To the reader: each result here is what a machine-learned model estimates the named functional would give, not a calculation or measurement. Some random noise has been added.

For reference, the surrogate HSE06 pairing energy (energy released on pairing) for neutral defects for $\mathrm{Li_{i}}$–$\mathrm{Bi_{Ge}}$ in diamond-cubic Ge is -0.05 eV.
The value we adopt for the surrogate HSE06 total binding energy (fully separated minus clustered, neutral charge states throughout) of a monovacancy with two As and two Te substituted in its first shell in silicon is about 9.2 eV.
Surrogate HSE06 binding energy (positive if they attract) (between neutral defects) for a pair made of Cd incorporated on the Ge sublattice and B incorporated on the Si sublattice in zinc-blende Si₀.₅Ge₀.₅ (alloy in an ordered configuration): 0.7 eV.
Surrogate HSE06 | the complex formed when the Li_i defect joins a vacancy decorated with four N on adjacent substitutional sites in diamond-cubic germanium (Fd-3m, No. 227) | capture energy (drop in energy on adding one neutral interstitial to the neutral cluster) | 1.80 eV
For a Sr_Ge-Bᵢ pair in diamond-cubic germanium, the surrogate HSE06 pairing energy (positive = bound) for neutral pair from neutral constituents is 2.5 eV.
The surrogate HSE06 functional places the trap binding energy (last interstitial only, all species neutral, positive if trapped) for Al at an interstitial site attached to the dopant-decorated vacancy Sn4V in α-Ge at about 2.7 eV.
For the pair binding energy (neutral defects, positive if bound) of a pair made of a substitutional magnesium atom and an interstitial oxygen atom in Ge, surrogate HSE06 yields 1.27 eV.
Next is La on Si's site next to Ru on Ge's site in zinc-blende SiGe (F-43m, an ordered alloy), where surrogate HSE06 puts the pair binding energy for neutral pair from neutral constituents (positive = bound) at 1.83 eV.
As for niobium in an interstitial position paired with bismuth at a substitutional site in diamond-cubic germanium (Fd-3m), the binding energy Eb for neutral pair from neutral constituents (positive = bound) with surrogate HSE06 comes out at 0.7 eV.
Result for the Se-C pair (Se<sub>Ge</sub>–C<sub>Ge</sub>) in zinc-blende Si<sub>0.5</sub>Ge<sub>0.5</sub> (F-43m, atomically ordered alloy), surrogate HSE06 level, association energy (positive if bound) for neutral pair from neutral constituents: about 0.4 eV.
Turning to a dopant-vacancy complex of composition ZnIn3V in α-germanium (remark: all defects neutral), the surrogate HSE06 total binding energy amounts to 4.28 eV.
For the V_Si-Sr_Si complex in elemental silicon-I, the pairing energy (energy cost of separating the pair) for neutral defects at the surrogate HSE06 level of theory is about 3.25 eV.
The pair binding energy (> 0 is attractive) for neutral pair from neutral constituents that surrogate HSE06 assigns to F_Si–Ag_i in zinc-blende Si0.5Ge0.5 (long-range-ordered alloy) is about 2.62 eV.
